Formula & Symmetry & Method & C12 [GPa] \\
\hline
Mn$_3$Sn$_2$Sb$_3$Se$_{14}$ & Pm & ML-r2SCAN+U & 19 \\
ordered Hf$_{0.5}$Zr$_{0.5}$Pd & Pmc2$_1$ & ML-r2SCAN & 137 \\
Mn$_4$SiO$_4$(TeO$_3$)F$_2$ & P2$_1$/m & ML-r2SCAN+U+rVV10 & 62 \\
C16H20W6N6O22Cu & P-1 & ML-r2SCAN+rVV10 & 21 \\
Sc$_2$CuAl$_9$ intermetallic & P4/mmm & ML-r2SCAN & 55 \\
praseodymium platinum phosphide PrPtP & P6$_3$/mmc & ML-r2SCAN & 118 \\
Ca4PdZn & P4/mmm & ML-r2SCAN & 18 \\
ThMg$_2$ intermetallic & Imma & ML-r2SCAN & 29 \\
La$_2$(SO$_3$)$_3$ & P6$_3$/m & ML-r2SCAN & 24 \\
Ni3Ir7 & C2/m & ML-r2SCAN & 233 \\
Y3Pt4Ge2 & C2/m & ML-r2SCAN & 111 \\
NiRu4ZnGa2 & Fm-3m & ML-r2SCAN & 180 \\
Sr5Cu2Pt4 & I-4m2 & ML-r2SCAN & 40 \\
ordered ZnIn$_{0.5}$Ga$_{0.5}$ & Cmcm & ML-r2SCAN & 50 \\
MgCr$_2$Ir$_3$ intermetallic & P4/mmm & ML-r2SCAN & 92 \\
Cu2Cd3P10 & R3m & ML-r2SCAN & 46 \\